Estimates, from a fitted model

ML-estimated hardness [GPa]
Nb₀.₉V₀.₁C, 32.0
Cd₀.₉₂Ag₀.₀₈, 0.85
SbPO (P21/c), 3.64
Sc4Pd2NiZn, 3.49
AuSbCl, 1.12
MnGe₄ (Aea2), 4.87
Nb₂Se₅, 3.06
Rb2SnTe2O9, 4.31
Co₁.₅₅Cr₀.₄₅FeGe, 6.2
Al₆Zn₃Cl₂O₁₁, 7.2
Dy₅Sm₁₁O₂₄, 7.3
Sc₂BPd₆, 6.2
GaH₃ (gallium(III) hydride), 1.77
WC2 (P6/mmm), 34.5
Ba₅Cu₁₅B₄, 3.98
Ta0.48V0.52C (Fm-3m), 32.4